| Compound | Symmetry | Theory | Mean plasma frequency [eV] |
|---|---|---|---|
| Sc8Zn9Ga3Si4 | R3m | ML-r²SCAN, from the Fermi surface | 2.44 |